Machine-learning estimates, not calculations

formula & space group & case & method & remark & result \\
\hline
B4 ZnO & - & Sn at a site normally held by Zn immediately neighbouring substitutional C on the Zn site & surrogate HSE06 & shallow levels aren't counted & transition level above valence band (+2/+1) 2.23 eV \\
diamond (C) & - & extra Fe atom between lattice sites and the Li interstitial side by side & ML-predicted HSE06 & shallow levels aren't counted & transition level above valence band (+2/+1) 2.05 eV \\
3C-GaP & - & Nb in place of one Ga atom next to a K interstitial & surrogate HSE06 & shallow levels aren't counted & location of ε(+1/0) above the valence band edge 1.73 eV \\
monoclinic HfO2 & P21/c & La_Hf-N_i complex & ML-HSE06 & shallow levels aren't counted & energy of the 0/-1 transition above the valence band top 2.84 eV \\
β-Ga2O3 & - & nearest-neighbor pair of substitutional Mn on the Ga sublattice and F replacing an O atom & surrogate HSE06 & shallow levels aren't counted & ε(+3/+2) − E_V 0.1 eV \\
c-BN & - & interstitial Cr paired with the Cr_i defect at nearest-neighbour distance & surrogate HSE06 & shallow levels aren't counted & thermodynamic charge transition level (+1/0) from the valence band 4.17 eV \\
α-Al2O3 & - & complex of S on the O site and substitutional Ti on the Al sublattice & ML-estimated HSE06 & shallow levels aren't counted & 0/-1 thermodynamic level (from VBM) 6.16 eV \\
rutile SnO2 & P42/mnm & As substituting for O next to a Ca_Sn substitution & ML-predicted HSE06 & shallow levels aren't counted & E(+3/+1) − E_VBM 1.67 eV \\
β-Si3N4 & - & nearest-neighbour configuration of Cd at a site normally held by Si and Si substituting for N & ML-HSE06 & shallow levels aren't counted & E(0/-1) − E_VBM 2.82 eV \\
monoclinic ZrO2 & P21/c & Cl-on-O substitution adjacent to the Nb_Zr substitutional defect & surrogate HSE06 & shallow levels aren't counted & ε(+4/+2) referenced to the valence band edge 0.39 eV \\
Hf0.5Zr0.5O2 in hafnia's polar orthorhombic form, with Hf and Zr in alternate (001) planes & - & La occupying one Zr site as a nearest neighbour of one Co atom in an interstitial position & estimated HSE06 & shallow levels aren't counted & +1/0 thermodynamic level (from VBM) 2.87 eV \\
wurtzite AlN & - & Al on N's site next to Ga on Al's site & estimated HSE06 & shallow levels aren't counted & energy of the +2/+1 transition above the valence band top 2.8 eV \\
tetragonal SrTiO3 & - & Al substituting for Sr as a nearest neighbour of P at a site normally held by Sr & estimated HSE06 & shallow levels aren't counted & thermodynamic +4/+2 level above the valence band 1.91 eV \\
4H-SiC & P63mc & Ta substituting for C and Sn at a site normally held by Si on neighbouring sites & estimated HSE06 & shallow levels aren't counted & transition level above valence band (0/-1) 2.92 eV \\
zinc-blende SiGe & F-43m & Sn atom occupying a Ge site paired with substitutional Zn on the Ge sublattice, an ordered alloy & ML-estimated HSE06 & shallow levels aren't counted & -1/-2 thermodynamic level (from VBM) 0.15 eV \\
zinc-blende GaAs & - & substitutional Li on the Ga sublattice paired with a Fe atom at an interstitial site & estimated HSE06 & shallow levels aren't counted & transition level above valence band (0/-1) 0.25 eV \\
wurtzite GaN & P63mc & complex of an O_N substitution and Zr substituting for Ga & surrogate HSE06 & shallow levels aren't counted & transition level for +2/0 relative to the VBM 3.03 eV \\
α-quartz SiO2 & - & one Al atom in place of a host Si atom directly beside an extra H atom between lattice sites & ML-HSE06 & shallow levels aren't counted & position of the 0/-2 level above the VBM 6.41 eV \\
ZrSiO4 & I41/amd & As on the O sublattice and the N_O substitutional defect on neighbouring sites & surrogate HSE06 & shallow levels aren't counted & +6/+4 level relative to the VBM 0.22 eV \\
litharge-type SnO & - & C_Sn-N_O pair & ML-estimated HSE06 & shallow levels aren't counted & ε(+1/-1) − E_V 0.55 eV \\
rutile TiO2 & - & Al_Ti-As_Ti pair & ML-predicted HSE06 & shallow levels aren't counted & thermodynamic 0/-2 level above the valence band 2.8 eV \\
bixbyite Y2O3 & - & substitutional Te on the O sublattice beside a Ge_Y substitution & ML-predicted HSE06 & shallow levels aren't counted & transition level above valence band (+1/-1) 3.75 eV \\
wurtzite BeO & - & Ga_Be-Nb_Be pair & surrogate HSE06 & shallow levels aren't counted & thermodynamic -3/-4 level above the valence band 9.24 eV \\
rutile GeO2 & P42/mnm & Se on O's site next to Zr on Ge's site & ML-predicted HSE06 & shallow levels aren't counted & transition level above valence band (+1/0) 1.12 eV \\
2H-WS2 & P63/mmc & Ca on W's site next to Ta on W's site & ML-HSE06 & shallow levels aren't counted & transition level above valence band (0/-1) 0.23 eV \\
diamond cubic Si & - & Bi substituting for Si paired with a Co_i interstitial & estimated HSE06 & shallow levels aren't counted & ε(+1/0) referenced to the valence band edge 0.83 eV \\
rhombohedral LaAlO3 & - & Sn-on-La substitution next to the Fe_Al substitutional defect & ML-estimated HSE06 & shallow levels aren't counted & transition level above valence band (+1/0) 3.25 eV \\
zinc-blende InP & - & extra Fe atom between lattice sites and the As-on-In substitution on neighbouring sites & ML-estimated HSE06 & shallow levels aren't counted & transition level above valence band (+2/+1) 0.55 eV \\
hafnon, HfSiO4 & - & single F atom replacing O next to one N atom in an interstitial position & estimated HSE06 & shallow levels aren't counted & +2/+1 level, VBM-referenced 1.94 eV \\